ML-r²SCAN with HSE06 band edges gives SrVO3 on c-BN(001) (remark: this method failed a lab check) an electron barrier of 4.2 eV.
ML-r²SCAN with HSE06 band edges predicts that CaSn3/Cd2SeTe(001) (remark: this method failed a lab check) has an electron barrier of -0.4 eV.
ML-r²SCAN with HSE06 band edges gives Mg3La/Ge(001) (remark: this method failed a lab check) an electron barrier of 0.3 eV.
ML-r²SCAN with HSE06 band edges predicts that WB2/Ge(110) (remark: this method failed a lab check) has an electron barrier of 0.5 eV.
ML-r²SCAN with HSE06 band edges gives Sc3CoC4/Ga2AsSb(001) (remark: this method failed a lab check) an electron barrier of -0.1 eV.
ML-r²SCAN with HSE06 band edges predicts that HfSi2 on GaN(10-10) (remark: this method failed a lab check) has an electron barrier of 0.6 eV.
ML-r²SCAN with HSE06 band edges gives Pd2Si/diamond(111) (remark: this method failed a lab check) an electron barrier of 4.3 eV.
ML-r²SCAN with HSE06 band edges gives WB2 on InAlAs2(001) (remark: this method failed a lab check) an electron barrier of 0.5 eV.
ML-r²SCAN with HSE06 band edges gives NbNi3/GaN(000-1) (remark: this method failed a lab check) an electron barrier of 1.0 eV.
ML-r²SCAN with HSE06 band edges predicts that VPd2/CdS(0001) (remark: this method failed a lab check) has an electron barrier of 0.0 eV.
ML-r²SCAN with HSE06 band edges predicts that Zr3In on CdS(0001) (remark: this method failed a lab check) has an electron barrier of -0.3 eV.
ML-r²SCAN with HSE06 band edges gives NbH2/diamond(111) (remark: this method failed a lab check) an electron barrier of 4.4 eV.